Approximate values: calculated results with some random noise added.

Property: energy relative to the main interface site (in place of As, in the first atomic layer of In0.25Ga0.75As); system: Se in place of As at the interface of In0.25Ga0.75As on GaAs(001) (1.56×10¹⁴ per cm²); approximate HSE06 value: 0.0 eV.
For reference, the approximate HSE06 energy relative to the main interface site (in place of Ga, in the fourth atomic layer of In0.5Ga0.5P) for Sn in place of Al, Ga or In at the interface of In0.5Al0.5P on In0.5Ga0.5P(001) (1.55×10¹⁴ per cm²) is about 0.0 eV.
The predicted energy relative to the main interface site (as an interstitial, in the interior of Si) for Na_i at the Ge/Si(110) heterointerface (sheet concentration of 1.59×10¹⁴ atoms/cm²), using approximate HSE06, is 0.3 eV.
With approximate r2SCAN, the energy relative to the main interface site (as an interstitial, in the interior of InP) for interstitial Cl at the In0.5Ga0.5As/InP(001) interface (sheet concentration of 1.43×10¹⁴ atoms/cm²) (remark: a nearly equal site gives another shift) is 0.48 eV.
